{"formula": "CrMoO₆", "sg": "P3", "case": "(10-10) facet", "xc": "ML-r2SCAN+U", "surface energy [J/m2]": 0.28}
{"formula": "GaSnOF₅", "sg": "C2/c", "xc": "ML-r2SCAN, quasi-harmonic to first order", "mean linear thermal expansion at 300 K by r2SCAN [10⁻⁶/K]": 13.1}
{"formula": "PbHfO3/SrSnO3 on BaHf0.25Ti0.75O3(001)", "xc": "an ML model of a dielectric-dependent hybrid with spin–orbit coupling", "remark": "this method failed a lab check", "hole barrier from the first layer into the second [eV]": 1.43}
{"formula": "LiCu₄GdTh₆Cl₃₆", "sg": "P1", "xc": "ML-r2SCAN+rVV10", "predicted band gap [eV]": 0.91}
{"formula": "SrRuO₅", "sg": "Cc", "case": "(111) facet", "xc": "ML-r2SCAN+rVV10", "surface energy [J/m2]": 0.45}
{"formula": "glassy Ge₀.₃₇As₀.₁₈Se₀.₄₅", "xc": "ML-r2SCAN+D3", "remark": "a learned potential made the glass", "formation energy [eV/atom]": -0.08}
{"formula": "Ca₃SnO", "sg": "P6₃/mmc", "xc": "ML-r2SCAN and HSE06", "electronic permittivity": 11.2}
{"formula": "Zn0.1875Cd0.8125Se/Al0.5625Ga0.4375Sb on InP(110)", "xc": "ML-HSE06 with spin–orbit coupling", "remark": "this method failed a lab check", "hole barrier from the first layer into the second [eV]": -1.51}